1. junction between In0.125Al0.8125Ga0.0625As0.0625P0.9375 and AlP grown on Ge(110): ML-HSE06+SOC (remark: this method failed a lab check) electron barrier from the first layer into the second -0.15 eV